Values estimated by a neural network for known or invented materials (not first-principles results):

37Li2O·63SiO2 glass by ML-r²SCAN+rVV10 (remark: a learned potential made the glass) → Young modulus 71 GPa
amorphous Mo65Hf35 oxide by ML-r²SCAN+rVV10 (remark: a learned potential made the glass) → Young modulus 58 GPa
73.4ZnO·22.8Al2O3·3.8In2O3 glass by ML-r²SCAN+rVV10 (remark: a learned potential made the glass) → Young modulus 105 GPa
W0.85Lu0.15O1.11N1.11 glass by ML-r²SCAN+rVV10 (remark: a learned potential made the glass) → Young modulus 103 GPa
(ZrO2)0.87(Ta2O5)0.102(Y2O3)0.028 glass by ML-r²SCAN+rVV10 (remark: a learned potential made the glass) → Young modulus 131 GPa
44.7SiO2·37.6HfO2·14.1La2O3·3.5Y2O3 glass by ML-r²SCAN+rVV10 (remark: a learned potential made the glass) → Young modulus 92 GPa
amorphous Ti64Al29Hf7 oxide by ML-r²SCAN+rVV10 (remark: a learned potential made the glass) → Young modulus 138 GPa
Nb0.6Si0.4O0.833N0.978 glass by ML-r²SCAN+rVV10 (remark: a learned potential made the glass) → Young modulus 134 GPa
54.4Al2O3·39.8Sc2O3·5.8HfO2 glass by ML-r²SCAN+rVV10 (remark: a learned potential made the glass) → Young modulus 143 GPa
amorphous Hf55Al38La7 oxynitride with 7% N by ML-r²SCAN+rVV10 (remark: a learned potential made the glass) → Young modulus 146 GPa
53TeO2·47PbO glass by ML-r²SCAN+rVV10 (remark: a learned potential made the glass) → Young modulus 30.3 GPa
(SiO2)0.936(Al2O3)0.043(B2O3)0.021 glass by ML-r²SCAN+rVV10 (remark: a learned potential made the glass) → Young modulus 68 GPa
amorphous Ca43La39Ni18 by ML-DFT-r2SCAN (remark: a learned potential made the glass; the modulus is about 15% above a fully relaxed glass's) → Young modulus 23.0 GPa
Si0.65Ti0.35O1.31N0.46 glass by ML-r²SCAN+rVV10 (remark: a learned potential made the glass) → Young modulus 109 GPa
Ta58Ga13Te17Se12 glass by ML-r²SCAN+rVV10 (remark: a learned potential made the glass) → Young modulus 89 GPa
(SiO2)0.895(In2O3)0.083(Ga2O3)0.022 glass by ML-r²SCAN+rVV10 (remark: a learned potential made the glass) → Young modulus 65 GPa
glassy Fe54Co23B23 by ML-DFT-r2SCAN (remark: a learned potential made the glass; the modulus is about 15% above a fully relaxed glass's) → Young modulus 185 GPa
amorphous Lu60Hf40 oxynitride with 35% N by ML-r²SCAN+rVV10 (remark: a learned potential made the glass) → Young modulus 134 GPa
Sn37Se63 glass by ML-r²SCAN+rVV10 (remark: a learned potential made the glass) → Young modulus 24.7 GPa
amorphous Si52Zr48 oxynitride with 7% N by ML-r²SCAN+rVV10 (remark: a learned potential made the glass) → Young modulus 96 GPa
La61C23N5H11 glass (2.580 g/cc) by ML-r²SCAN+rVV10 (remark: a learned potential made the glass) → Young modulus 62 GPa
Fe9C76H15 glass (1.800 g/cc) by ML-r²SCAN+rVV10 (remark: a learned potential made the glass) → Young modulus 144 GPa
Sb8Te36Se56 glass by ML-r²SCAN+rVV10 (remark: a learned potential made the glass) → Young modulus 16.8 GPa
51Ta2O5·49La2O3 glass by ML-r²SCAN+rVV10 (remark: a learned potential made the glass) → Young modulus 85 GPa
amorphous Te12S88 by ML-r²SCAN+rVV10 (remark: a learned potential made the glass) → Young modulus 11.1 GPa
glassy Cu43Al34Zr23 by ML-DFT-r2SCAN (remark: a learned potential made the glass; the modulus is about 15% above a fully relaxed glass's) → Young modulus 112 GPa
glassy Ni62Co22Y16 by ML-DFT-r2SCAN (remark: a learned potential made the glass; the modulus is about 15% above a fully relaxed glass's) → Young modulus 102 GPa
26.8Nb2O5·25.2Al2O3·42.5SiO2·5.5Ta2O5 glass by ML-r²SCAN+rVV10 (remark: a learned potential made the glass) → Young modulus 78 GPa
Ge22Si54Se24 glass by ML-r²SCAN+rVV10 (remark: a learned potential made the glass) → Young modulus 71 GPa
80.2TiO2·19.8Na2O glass by ML-r²SCAN+rVV10 (remark: a learned potential made the glass) → Young modulus 84 GPa
Ge33Sb13Se54 glass by ML-r²SCAN+rVV10 (remark: a learned potential made the glass) → Young modulus 24.0 GPa
amorphous Al21Ge23Sb23Se33 by ML-r²SCAN+rVV10 (remark: a learned potential made the glass) → Young modulus 44.7 GPa